Estimates from a network trained on simulations for known or invented materials

crystal & space group & case & method & remark & predicted gap at face [eV] \\
\hline
ordered Rb$_{3}$Al$_{0.5}$In$_{2}$Ga$_{1.5}$AgO$_{8}$ (010) surface & #2 & - & ML-DFT-r2SCAN & - & 1.35 \\
TiMnSe$_{3}$ (100) surface & #12 & - & ML-r2SCAN+rVV10 & - & 0.22 \\
AlNaTe$_{2}$ (100) surface & #140 & - & ML-r2SCAN+rVV10 & - & 1.69 \\
RbTeOF5 & P1 & (111) surface & ML-r2SCAN+rVV10 & - & 3.80 \\
MoMgO$_{3}$ (001) surface & #14 & - & ML-r2SCAN+U & - & 1.00 \\
VZnAgO$_{4}$ (201) surface & #100 & - & ML-DFT-r2SCAN & - & 2.05 \\
In$_{2}$Mg$_{3}$O$_{6}$ (103) surface & #139 & - & ML-DFT-r2SCAN & - & 1.41 \\
Sc$_{2}$Mn$_{2}$O$_{7}$ (110) surface & #227 & - & ML-r2SCAN+U & - & 0.96 \\
BaC$_{4}$O$_{4}$ (112) surface & #140 & - & ML-DFT-r2SCAN & - & 2.69 \\
Pd$_{2}$OF$_{2}$ (100) surface & #141 & - & ML-r2SCAN+rVV10 & - & 0.48 \\
Ga$_{9}$Rb$_{4}$Te$_{9}$ (1-10) surface & #2 & - & ML-DFT-r2SCAN & - & 1.20 \\
C$_{22}$H$_{14}$ (10-1) surface & #4 & - & ML-DFT-r2SCAN & - & 2.39 \\
K2Pd3S4 & Fddd & (001) surface & ML-DFT-r2SCAN & - & 1.35 \\
MgSi$_{2}$Ge$_{12}$ (100) surface & #62 & - & ML-DFT-r2SCAN & - & 0.00 \\
Cs2LuYSi2S8 & C2 & (001) surface & ML-DFT-r2SCAN & - & 3.12 \\
Ca2LaSbO6 & R-3 & (10-11) surface & ML-DFT-r2SCAN & - & 2.96 \\
CaMo2O4 & Fd-3m & (100) surface & ML-r2SCAN+U & - & 1.44 \\
CdIn$_{2}$Se$_{4}$ (110) surface & #12 & - & ML-r2SCAN+rVV10 & - & 0.54 \\
Zr$_{3}$Ca$_{2}$O$_{8}$ (31-1) surface & #12 & - & ML-DFT-r2SCAN & - & 4.01 \\
Ni$_{2}$O$_{5}$S (001) surface & #12 & - & ML-DFT-r2SCAN & - & 2.46 \\
ordered Ca$_{0.5}$Sr$_{0.5}$SnO$_{3}$ (110) surface & #107 & - & ML-DFT-r2SCAN & - & 2.22 \\
Sr$_{3}$GeO (100) surface & #140 & - & ML-r2SCAN+rVV10 & - & 0.02 \\
BaAl2S4 & P21/c & (001) surface & ML-DFT-r2SCAN & - & 3.33 \\
MgNpF5 & C2/c & (001) surface & ML-r2SCAN+U & - & 2.01 \\
K2BaMo2O8 & R-3m & (01-12) surface & ML-DFT-r2SCAN & - & 4.64 \\
BiRbP$_{2}$S$_{7}$ (110) surface & #14 & - & ML-r2SCAN+rVV10 & - & 2.39 \\
Ti$_{2}$Mn$_{2}$O$_{7}$ (010) surface & #12 & - & ML-r2SCAN+U+rVV10 & - & 1.20 \\
SnBeTe$_{2}$ (100) surface & #33 & - & ML-DFT-r2SCAN & - & 0.74 \\
Nd3Si2Te8Br & C2/c & (110) surface & ML-DFT-r2SCAN & 4f levels left out & 1.03 \\
SrZnMnSe3 & Cmcm & (010) surface & ML-r2SCAN+rVV10 & - & 1.54 \\
ordered CaZr$_{0.5}$Hf$_{0.5}$N$_{2}$ (31-1) surface & #10 & - & ML-DFT-r2SCAN & - & 0.72 \\
Ru$_{2}$CoBa$_{3}$O$_{9}$ (10-13) surface & #164 & - & ML-r2SCAN+U & - & 0.81 \\